Surrogate-model predictions

zircon-type hafnium silicate, oxygen-vacancy-assisted migration of oxygen-site tellurium, q=+1 by surrogate HSE06 hybrid DFT -> migration barrier 4.18 eV
zinc blende gallium phosphide, migration of the silicon interstitial, q=+2 by estimated r2SCAN meta-GGA -> migration barrier 1.19 eV
zinc blende indium phosphide, migration of the gold interstitial, q=+1 by ML-estimated HSE06 hybrid DFT -> migration barrier 0.58 eV
AlAs (F-43m), N migration by the interstitial mechanism, zinc-blende, charge -3 by estimated r2SCAN meta-GGA -> migration barrier 1.57 eV
diamond-cubic germanium, migration of the titanium interstitial, q=0 by ML-predicted HSE06 hybrid DFT -> migration barrier 1.44 eV
fluorite-type nickel disilicide, silicon-vacancy-assisted migration of silicon-site platinum by ML-estimated r2SCAN meta-GGA -> migration barrier 2.02 eV
Cu2O (Pn-3m), Ru migration by the interstitial mechanism, cuprite, charge +2 by ML-estimated r2SCAN meta-GGA -> migration barrier 1.09 eV
bixbyite yttrium oxide, migration of the chlorine interstitial, q=+3 by ML-HSE06 hybrid DFT -> migration barrier 2.1 eV
rutile tin dioxide, migration of the arsenic interstitial, q=+1 by estimated r2SCAN meta-GGA -> migration barrier 0.61 eV
zinc blende ZnTe, zinc-vacancy-assisted migration of zinc-site magnesium, q=-2 by ML-estimated r2SCAN meta-GGA -> migration barrier 1.29 eV
zinc blende ZnSe, migration of the ruthenium interstitial, q=+1 by ML-estimated HSE06 hybrid DFT -> migration barrier 0.69 eV
CaF2 (Fm-3m), Nb migration by the vacancy mechanism, fluorite-type, on Ca's site, paired with a vacancy of Ca, charge +1 by surrogate r2SCAN meta-GGA -> migration barrier 3.02 eV
rhombohedral yttrium oxyfluoride, migration of the carbon interstitial, q=0 by surrogate r2SCAN meta-GGA -> migration barrier 1.64 eV
AlN (P63mc), Si migration by the interstitial mechanism, wurtzite, charge +2 by ML-predicted r2SCAN meta-GGA -> migration barrier 1.35 eV
tetragonal zirconia, migration of the titanium interstitial, q=+2 by estimated r2SCAN meta-GGA -> migration barrier 2.02 eV
BeO (P63mc), La migration by the vacancy mechanism, wurtzite, on Be's site, paired with a vacancy of Be, charge -1 by estimated r2SCAN meta-GGA -> migration barrier 2.69 eV
Y3Al5O12 (Ia-3d), C migration by the interstitial mechanism, garnet, charge +4 by ML-estimated HSE06 hybrid DFT -> migration barrier 1.47 eV
β-gallium oxide, gallium-vacancy-assisted migration of gallium-site rhenium, q=+1 by ML-estimated r2SCAN meta-GGA -> migration barrier 3.12 eV
β-silicon nitride, migration of the zinc interstitial, q=+2 by ML-estimated r2SCAN meta-GGA -> migration barrier 0.03 eV
SiC (P63mc), In migration by the vacancy mechanism, 4H, on Si's site, paired with a vacancy of Si, charge +1 by ML-estimated r2SCAN meta-GGA -> migration barrier 6.7 eV
C54 titanium disilicide, titanium-vacancy-assisted migration of titanium-site tellurium by surrogate r2SCAN meta-GGA -> migration barrier 4.23 eV
TiO2 (P42/mnm), F migration by the interstitial mechanism, rutile, charge +1 by surrogate r2SCAN meta-GGA -> migration barrier 1.51 eV
zinc blende ZnS, migration of the silicon interstitial, q=+2 by surrogate r2SCAN meta-GGA -> migration barrier 1.11 eV
In2O3 (Ia-3), Si migration by the interstitial mechanism, bixbyite, charge 0 by surrogate r2SCAN meta-GGA -> migration barrier 1.5 eV
wurtzite gallium nitride, gallium-vacancy-assisted migration of gallium-site tungsten, q=-2 by ML-predicted r2SCAN meta-GGA -> migration barrier 2.94 eV
LiTaO3 (R3c), Ge migration by the interstitial mechanism, rhombohedral, charge +4 by estimated HSE06 hybrid DFT -> migration barrier 2.66 eV
bixbyite scandium oxide, migration of the platinum interstitial, q=+2 by ML-r2SCAN meta-GGA -> migration barrier 1.87 eV
ordered ferroelectric Hf<sub>0.5</sub>Zr<sub>0.5</sub>O<sub>2</sub>, migration of the arsenic interstitial, q=+3 by ML-predicted HSE06 hybrid DFT -> migration barrier 2.1 eV
zinc blende gallium antimonide, gallium-vacancy-assisted migration of gallium-site zirconium, q=-1 by ML-estimated HSE06 hybrid DFT -> migration barrier 1.97 eV
ZrN (Fm-3m), As migration by the vacancy mechanism, rock-salt, on N's site, paired with a vacancy of N by ML-r2SCAN meta-GGA -> migration barrier 3.71 eV
ordered zinc blende Si<sub>0.5</sub>Ge<sub>0.5</sub>, migration of the chromium interstitial, q=0 by ML-HSE06 hybrid DFT -> migration barrier 0.8 eV
Si2N2O (Cmc21), Al migration by the interstitial mechanism, orthorhombic, charge 0 by ML-estimated HSE06 hybrid DFT -> migration barrier 0.85 eV